Q: What does ML-RPBE give for Sc₈InGa₉Fe₃(116) (space group I4₁/amd)?
A: The adsorption energy of OH by RPBE is -1.93 eV.